Compound & Symmetry & Theory & Direct absorption coefficient at 589 nm [per μm] \\
\hline
triclinic USc9Np2K9Se16S8 & P-1, #2 & ML-r2SCAN+rVV10 shifted to the HSE06 gap & 0.4 \\
monoclinic Sc4Gd2O9 & C2, #5 & ML-r2SCAN shifted to the HSE06 gap & 0.0 \\
orthorhombic C2H6N2O & P212121, #19 & ML-r2SCAN+rVV10 shifted to the HSE06 gap & 0.0 \\
triclinic Au2SeH2 & P-1, #2 & ML-r2SCAN+rVV10 shifted to the HSE06 gap & 7.9 \\
KSrPO4 & P212121 & ML-r2SCAN shifted to the HSE06 gap & 0.0 \\
monoclinic Be3Na6GeI6Br8 & Pm, #6 & ML-r2SCAN+rVV10 shifted to the HSE06 gap & 0.0 \\
trigonal C12H8Cl2OS & P31, #144 & ML-r2SCAN+rVV10 shifted to the HSE06 gap & 0.0 \\
K4In2Se5 & Cm & ML-r2SCAN+rVV10 shifted to the HSE06 gap & 0.0 \\
monoclinic ordered Sn0.25Ge0.75S & Pm, #6 & ML-r2SCAN+rVV10 shifted to the HSE06 gap & 3.9 \\
monoclinic SiCl3F & C2/m, #12 & ML-r2SCAN+rVV10 shifted to the HSE06 gap & 0.0 \\
Cd3GeCl2 & P2/c & ML-r2SCAN+rVV10 shifted to the HSE06 gap & 12.2 \\
Lu2O2IBr & P4mm & ML-r2SCAN+rVV10 shifted to the HSE06 gap & 0.0 \\
tetragonal SrBaSF2 & P4mm, #99 & ML-r2SCAN+rVV10 shifted to the HSE06 gap & 0.0 \\
orthorhombic Ho2S3 & Pnma, #62 & ML-r2SCAN shifted to the HSE06 gap & 1.3 \\
trigonal Y2LaO4F & P3m1, #156 & ML-r2SCAN shifted to the HSE06 gap & 0.0 \\
tetragonal GaRa5Te6 & I-4, #82 & ML-r2SCAN+rVV10 shifted to the HSE06 gap & 3.1 \\
AlH2V3O10 & P21/c & ML-r2SCAN shifted to the HSE06 gap & 0.0 \\
monoclinic ULiCl5 & C2/c, #15 & ML-r2SCAN+rVV10 shifted to the HSE06 gap & 0.0 \\
orthorhombic InLaSr2Te5 & Cmc21, #36 & ML-r2SCAN+rVV10 shifted to the HSE06 gap & 5.3 \\
Cd(HCl)(AsCl6)2 & P21/c & ML-r2SCAN shifted to the HSE06 gap & 0.0 \\
monoclinic BiTlAs2S6 & P21, #4 & ML-r2SCAN shifted to the HSE06 gap & 0.0 \\
triclinic CuB10N3H9F2 & P-1, #2 & ML-r2SCAN+rVV10 shifted to the HSE06 gap & 0.0 \\
TiF2 & R3m & ML-r2SCAN+U+rVV10 shifted to the HSE06 gap & 1.8 \\
Sn2OS3 & Pmn21 & ML-r2SCAN+rVV10 shifted to the HSE06 gap & 0.1 \\